* amorphous hafnium boron zirconium oxynitride (B/(Hf+B+Zr) = 0.23, Zr/(Hf+B+Zr) = 0.05, N/(N+O) = 0.12): ML-r2SCAN with HSE06's shift (remark: a learned potential made the glass; this method failed a lab check) estimated Tauc-plot optical bandgap 4.44 eV
* amorphous B₀.₅₉Ti₀.₄₁O₁.₇₁: ML-r2SCAN with HSE06's shift (remark: a learned potential made the glass; this method failed a lab check) estimated Tauc-plot optical bandgap 4.35 eV
* amorphous As40Sb16Te26Se18: ML-r2SCAN with HSE06's shift (remark: a learned potential made the glass; this method failed a lab check) estimated Tauc-plot optical bandgap 0.82 eV
* amorphous Sb23Ge8Hf47S22: ML-r2SCAN with HSE06's shift (remark: a learned potential made the glass; this method failed a lab check) estimated Tauc-plot optical bandgap 2.06 eV
* amorphous silicon calcium lanthanum oxynitride (Ca/(Si+Ca+La) = 0.21, La/(Si+Ca+La) = 0.11, N/(N+O) = 0.46): ML-r2SCAN with HSE06's shift (remark: a learned potential made the glass; this method failed a lab check) estimated Tauc-plot optical bandgap 4.83 eV
* amorphous B70K25P5 oxide: ML-r2SCAN with HSE06's shift (remark: a learned potential made the glass; this method failed a lab check) estimated Tauc-plot optical bandgap 6.98 eV
* amorphous silicon lanthanum oxynitride (La/(Si+La) = 0.25, N/(N+O) = 0.55): ML-r2SCAN with HSE06's shift (remark: a learned potential made the glass; this method failed a lab check) estimated Tauc-plot optical bandgap 4.49 eV
* amorphous silicon barium oxynitride (Ba/(Si+Ba) = 0.44, N/(N+O) = 0.7): ML-r2SCAN with HSE06's shift (remark: a learned potential made the glass; this method failed a lab check) estimated Tauc-plot optical bandgap 3.41 eV